Estimates for ideal, clean interfaces

Q: What does ML-estimated r2SCAN+rVV10 give for the Si3N4 (10-10) (P63/m)/InGaP2 (100) (P-4m2) [zincblende (110)] interface?
A: The work of separation per unit area is 1.12 J/m².